Estimated by a model fitted to DFT

wurtzite AlN in P6₃mc, No. 186, Se_N-Si_Al pair by ML-estimated DFT-HSE06 => pair binding energy (neutral defects, energy released on pairing) 1.76 eV
4H-SiC in P6₃mc, No. 186, Mg_Si-Nᵢ pair by ML-predicted DFT-HSE06 => pair binding energy (neutral defects, energy released on pairing) 2.4 eV
BN in F-43m, Mg on B's site next to Zn on B's site by ML-estimated DFT-HSE06 => pair binding energy (Fermi level at the valence band maximum, energy released on pairing) 0.74 eV
monoclinic HfO₂ in P2₁/c, No. 14, F_O-Ni_Hf pair by ML-DFT-HSE06 => pair binding energy (Fermi level at the conduction band minimum, energy released on pairing) 1.16 eV
α-quartz SiO2 in P3221, P on O's site next to Zn on Si's site by surrogate DFT-HSE06 => pair binding energy ((P_O-Zn_Si)[0] formed from P_O[+] + Zn_Si[−], energy released on pairing) 4.24 eV
wurtzite GaN in P63mc, B on Ga's site next to interstitial Na by ML-estimated DFT-HSE06 => pair binding energy ((B_Ga-Naᵢ)[+] formed from B_Ga[0] + Naᵢ[+], energy released on pairing) 0.26 eV
β-Ga₂O₃, Gaᵢ-Kᵢ pair by surrogate DFT-HSE06 => pair binding energy ((Gaᵢ-Kᵢ)[4+] formed from Gaᵢ[3+] + Kᵢ[+], energy released on pairing) -0.89 eV
diamond cubic Si in Fd-3m, Pd on Si's site next to interstitial Mn by surrogate DFT-HSE06 => pair binding energy ((Pd_Si-Mnᵢ)[+] formed from Pd_Si[0] + Mnᵢ[+], energy released on pairing) 1.29 eV
monoclinic ZrO₂, calcium on the zirconium site adjacent to a vanadium interstitial defect by surrogate DFT-HSE06 => pair binding energy (Fermi level in the middle of the gap, energy released on pairing) 1.44 eV